Calculated results with some random noise added

Compound; Space group; Case; Functional; Remark; Result
zinc-blende InP; F-43m; migration of the Ga interstitial, q = +3; approximate r2SCAN; -; migration barrier (in all three dimensions) 1.33 eV
zinc-blende ZnSe; F-43m; migration of the Ge interstitial, q = +2; approximate HSE06; -; migration barrier (in all three dimensions) 0.83 eV
monoclinic ZrO2; P2_1/c; migration of the Ga interstitial, q = +3; approximate r2SCAN; -; migration barrier (within the (1 0 0) plane) 2.44 eV
rock-salt MgO; Fm-3m; migration of the Pt interstitial, q = +2; approximate HSE06; -; migration barrier (in all three dimensions) 1.75 eV
diamond-cubic Ge; Fd-3m; migration of the Li interstitial, q = +1; approximate HSE06; -; migration barrier (in all three dimensions) 0.6 eV
polar orthorhombic HfO2; Pca2_1; migration of the F_{O}–Va_{O} pair, q = +3; approximate r2SCAN; The guest and the vacancy have formal charges of one sign, so they may repel, and be kept together only by the definition; migration barrier (along [0 0 1]) 0.25 eV
orthorhombic Si2N2O; Cmc2_1; migration of the Au interstitial, q = -1; approximate HSE06; -; migration barrier (along [0 0 1]) 0.72 eV
zinc-blende AlAs; F-43m; migration of the Sn_{Al}–Va_{Al} pair, q = -2; approximate HSE06; -; migration barrier (in all three dimensions) 1.9 eV
4H-SiC; P6_3mc; migration of the Ca interstitial, q = +2; approximate r2SCAN; -; migration barrier (within the (0 0 1) plane) 2.96 eV
rhombohedral LaAlO3; R-3c; migration of the vanadium interstitial, q = +2, unpaired electrons: 3; approximate HSE06; -; migration barrier (along [1 2 -1]) 0.96 eV